Estimated by a model fitted to DFT

{"formula": "diamond cubic Si", "case": "Fe_i-Bi_Si", "xc": "ML-predicted hybrid DFT (HSE06)", "binding energy (energy cost of separating the pair) for neutral pair from neutral constituents [eV]": 0.09}
{"formula": "ferroelectric orthorhombic HfO2", "case": "N_i-Ca_Hf", "xc": "surrogate hybrid DFT (HSE06)", "binding energy (energy cost of separating the pair) for Fermi level at the host's own trapped hole's level [eV]": 0.06}